1. HgSb2Ge2O6 (space group P-31m): ML-HSE06 formation energy from the elements -1.25 eV per atom
2. KTl3TiS4 (potassium thallium titanium sulfide) (space group P-43m): ML-r²SCAN predicted E_gap 2.52 eV